ML-r²SCAN predicts that a dilute Al solute in body-centered cubic Rh has a heat of solution from its element of -2.11 eV.